# Neural-network predictions for materials that may not exist (not calculations)

[ML-r²SCAN] a-W0.39Zn0.34Ge0.27Ox (remark: a learned potential made the glass): static relative permittivity = 10
[ML-r²SCAN] a-La-P-O-N (cation ratio La:P = 96:4, N/(N+O) = 0.37) (remark: a learned potential made the glass): static relative permittivity = 28
[ML-r²SCAN] a-Si0.44Hf0.32K0.17La0.07Ox (remark: a learned potential made the glass): static relative permittivity = 9
[ML-r²SCAN] a-Sn–Ge–Te–Se (20 at.% Sn, 25 at.% Ge, 16 at.% Te and 39 at.% Se) (remark: a learned potential made the glass): static relative permittivity = 28